# A fitted model's guesses for materials that may not exist

When a-Te-S-Si-Sb (17 at.% S, 11 at.% Si and 10 at.% Sb, balance Te) is calculated with ML-r2SCAN+D3 (remark: a learned potential made the glass), the predicted electronic band gap ignoring tail states is 1.13 eV.